Ti3GaC (Pm-3m) by ML-r²SCAN → elastic shear modulus 104 GPa
LuTaF₈ (P2₁/m, monoclinic) by ML-r²SCAN and r²SCAN+rVV10 → high-frequency dielectric constant 2.45
amorphous 88.9SnO₂–6.7Bi₂O₃–4.4Ga₂O₃ (mol%) by ML-r²SCAN with HSE06's shift (remark: a learned potential made the glass; this method failed a lab check) → estimated Tauc band gap 2.50 eV
Li5Be2In6Bi6Sb3 (P-3m1) by ML-r²SCAN+rVV10 → formation energy per atom -0.24 eV atom⁻¹
Ru₂Se₃ (P1̄, triclinic), (011̄) slab by ML-r²SCAN → surface energy γ 0.50 J m-2
LaMoN₃ (Pna2₁, orthorhombic) by ML-r²SCAN → ε_elec from r2SCAN 11.5
MgSb2O6 (P-31m), (10-11) surface, from the bulk band edges by ML-HSE06 → valence band maximum below the vacuum level 9.25 eV
amorphous Ge₂₆Sb₂₁Se₃₀Te₂₃ by an ML model of a learned potential → mass density (ρ) 5.24 g/cc
amorphous Zr42Hf40Si18 oxide by ML-r²SCAN with HSE06's shift (remark: a learned potential made the glass; this method failed a lab check) → estimated Tauc band gap 5.35 eV
CoCuGe (P3̄m1, trigonal) by ML-r²SCAN → average linear thermal expansion coefficient at 300 K 15.8 ppm/°C
PbP2O6 (P4212) by ML-r²SCAN → formation energy per atom -2.19 eV atom⁻¹
ZnCu3Ni4Ge8O24 (C2/c), (20-1) surface by ML-r²SCAN+U → valence band maximum below the vacuum level 6.80 eV